{"compound": "Sc4TiNi5", "space_group": "Cmmm", "method": "ML-r²SCAN", "shear modulus of elasticity [GPa]": 46.5}
{"compound": "SrCaCo2As2", "space_group": "P-3m1", "method": "ML-r²SCAN", "shear modulus of elasticity [GPa]": 41.9}
{"compound": "Lu6SbPS6", "space_group": "R-3m", "method": "ML-r²SCAN", "shear modulus of elasticity [GPa]": 40.2}
{"compound": "Sr6RuAg5", "space_group": "Cmmm", "method": "ML-r²SCAN", "shear modulus of elasticity [GPa]": 16.3}